Rough figures, taken from calculations and perturbed at random

## zinc-blende GaAs, nearest-neighbor Zn$_\text{Ga}$–Va$_\text{Ga}$ pair
approximate HSE06 results
remark: Zn_Ga–v_Ga(0) can rearrange into a lower defect; the host may rearrange around Zn_Ga–v_Ga(0); Zn_Ga–v_Ga can rearrange into a lower defect; v_Ga can rearrange into a lower defect
association energy (positive if bound) for Fermi energy at the valence band edge: 0.29 eV

## wurtzite GaN (space group P63mc), In on Ga's site next to P on N's site
approximate HSE06 results
association energy (positive if bound) for (In$_\text{Ga}$-P$_\text{N}$)$^{•}$ formed from In$_\text{Ga}^{×}$ + P$_\text{N}^{•}$: 0.17 eV

## wurtzite BeO, nearest-neighbor B$_\text{Be}$–Li$_\text{Be}$ pair
approximate HSE06 results
association energy (positive if bound) for (B$_\text{Be}$-Li$_\text{Be}$)′′ formed from B$_\text{Be}$′ + Li$_\text{Be}$′: -0.26 eV

## InGaZnO$_4$ (space group P2/m), nearest-neighbor Al$_\text{Zn}$–O$_\text{i}$ pair, long-range-ordered alloy
approximate HSE06 results
association energy (positive if bound) for Fermi energy at the conduction band edge: 1.7 eV

## cubic diamond (C), nearest-neighbor Mg$_\text{C}$–S$_\text{C}$ pair
approximate HSE06 results
(0/2-) transition level above the valence band: 5.39 eV

## Si$_2$N$_2$O (space group Cmc2$_1$), nearest-neighbor C$_\text{N}$–N$_\text{O}$ pair
approximate HSE06 results
association energy (positive if bound) for (C$_\text{N}$-N$_\text{O}$)$^{••}$ formed from C$_\text{N}^{•}$ + N$_\text{O}^{•}$: 0.47 eV

## HfO$_2$ (space group Pca2$_1$), nearest-neighbor Sc$_\text{Hf}$–Ta$_\text{Hf}$ pair
approximate HSE06 results
remark: some electrons of Sc_Hf–Ta_Hf(-6) may be the host's own; Sc_Hf–Ta_Hf(-6) may not be converged; some electrons of Sc_Hf–Ta_Hf(-8) may be the host's own; Sc_Hf–Ta_Hf(-8) may not be converged
(6-/8-) transition level above the valence band: 6.59 eV

## c-BN, nearest-neighbor Si$_\text{B}$–Si$_\text{B}$ pair
approximate HSE06 results
association energy (positive if bound) for neutral pair from neutral constituents: 2.55 eV

## beta-Ga2O3 (space group C2/m), Fe on Ga's site next to In on Ga's site
approximate HSE06 results
(0/-) acceptor level above the valence band: 3.88 eV

## diamond cubic Si (space group Fd-3m), Sb on Si's site next to Sb on Si's site
approximate HSE06 results
association energy (positive if bound) for (Sb$_\text{Si}$-Sb$_\text{Si}$)$^{×}$ formed from Sb$_\text{Si}^{•}$ + Sb$_\text{Si}^{•}$ + 2 e⁻: -0.52 eV

## bixbyite Y$_2$O$_3$, nearest-neighbor Va$_\text{Y}$–H$_\text{i}$ pair
approximate HSE06 results
association energy (positive if bound) for neutral pair from neutral constituents: 5.26 eV

## zinc-blende ZnTe, interstitial In (In$_\text{i}$) diffusion, charge state +1
approximate HSE06 results
remark: The lowest form's or the saddle's largest moves, in the smaller cell and then in HSE06, add up to over 0.8 Å, so HSE06's value is less sure
3D migration barrier: 0.78 eV

## sphalerite (ZnS), nearest-neighbor Ag$_\text{Zn}$–Al$_\text{Zn}$ pair
approximate HSE06 results
association energy (positive if bound) for (Ag$_\text{Zn}$-Al$_\text{Zn}$)$^{•}$ formed from Ag$_\text{Zn}^{×}$ + Al$_\text{Zn}^{•}$: 0.33 eV

## SiC (space group F-43m), Zn migration by the interstitial mechanism, 3C, charge +2
approximate r2SCAN results
3D migration barrier: 1.6 eV

## CuAu-I ordered In$_{0.5}$Ga$_{0.5}$As (space group P$\bar{4}$m2), nearest-neighbor Te$_\text{As}$–Zn$_\text{Ga}$ pair, long-range-ordered alloy
approximate HSE06 results
association energy (positive if bound) for Fermi energy at mid-gap: 0.51 eV

## TiO2 (space group P42/mnm), C migration by the interstitial mechanism, rutile, charge +4
approximate HSE06 results
migration energy barrier along the [0 0 1] direction: 0.73 eV